# Machine-learning estimates for possibly hypothetical materials (not calculations)

RuAl(110) contact to 1L PdSe2 | ML-r2SCAN+rVV10 | work of adhesion W_adh for rigid separation: 3.59 J m-2
V2CaO4 [P2_1/c], Ca vacancy hopping, ion charge: 2, path: the easiest | ML-HSE06 on a learned potential's paths | migration barrier E_m: 0.86 eV
junction between AlAs and InAs1−xPx (x = 0.4375) (substrate: InP(001)) | ML-HSE06+SOC (remark: this method failed a lab check) | valence band offset (AlAs relative to InAs0.5625P0.4375): -0.29 eV
Y3RuRh4Gd2 [P-4m2] | ML-r2SCAN | shear modulus G: 31.1 GPa
Rh(100) contact to 1L TiS3 | ML-r2SCAN+rVV10 with HSE06 band edges (remark: this method failed a lab check) | φ_Bn: 0.12 eV
CdRh2Sc (210) [Fm-3m] | ML-r2SCAN | WF: 3.93 eV
a-Hf0.7Sc0.25Zr0.05O1.875 | ML-r2SCAN (remark: a learned potential made the glass) | static relative permittivity: 19.9
InGa2Se3 [R-3], (0001) surface | ML-r2SCAN+rVV10 | E_vac − E_VBM: 5.68 eV
fcc vanadium metal, dilute solid solution of germanium | ML-r2SCAN | heat of solution ΔH_sol from the pure element: -1.40 eV
amorphous Al0.8Ti0.2O1.6 in contact with 4H-SiC | ML-r2SCAN with hybrid band edges (remark: a learned potential made the glass; this method failed a lab check) | conduction band offset (Al0.8Ti0.2O1.6 relative to 4H-SiC): 0.50 eV
junction between β-(InxGa1−x)2O3 (x = 0.125) and β-AlInxGa1−xO3 (x = 0.5) (substrate: β-AlGaO3(001)) | an ML model of a dielectric-dependent hybrid+SOC (remark: this method failed a lab check) | conduction band offset (β-AlIn0.5Ga0.5O3 relative to β-In0.25Ga1.75O3): 0.25 eV
MnBaAs2Se5 [P2_1/c] | ML-r2SCAN+U | K_0: 27.6 GPa
Ba2NiB2O6 [R-3m] | ML-r2SCAN | electron effective mass m*: 7.8 m_0
In3Nb4ScO16 [C2/m] | ML-r2SCAN | valence-band hole effective mass: 3.3 m_0
RhSmSe3 (101) [Pnma] | ML-r2SCAN | surface energy per unit area: 0.70 J m-2
Ag(001)–ζ-Fe2N-type W2C(111) interface | ML-r2SCAN+rVV10 (remark: this method failed a lab check) | work of interfacial separation per unit area: 2.46 J m-2
Pt18Sn3V2Al [P4/mmm] | ML-r2SCAN | K_0: 236 GPa
MoO8As2 [P2_13] | ML-r2SCAN | electron effective mass m*: 4.1 m_0
IrIn2O5 [Pna2_1] | ML-r2SCAN+U | electron effective mass m*: 3.7 m_0
Zn3CuPt12 [P4/mmm] | ML-r2SCAN | Drude plasma energy ħΩ_p: 5.39 eV
amorphous Co61B19Ti8Zr12 | ML-r2SCAN (remark: a learned potential made the glass) | per-atom formation energy: -0.14 eV per atom
Sn16O31Se (001) [Fmm2], from the bulk band edges | ML-r2SCAN | E_vac − E_VBM: 7.14 eV
CuCa2SbTe [P6_3/mmc], Te vacancy, in the growth that favours it most | ML-r2SCAN with HSE06 band edges (remark: further charges may be stable) | defect formation energy with E_F halfway between the VBM and CBM: 2.36 eV
junction between YInO3 and LaAlxLu1−xO3 (x = 0.25) (substrate: In0.5Bi0.5ScO3(001)) | an ML model of a dielectric-dependent hybrid+SOC (remark: this method failed a lab check) | conduction band offset (LaAl0.25Lu0.75O3 relative to YInO3): 1.91 eV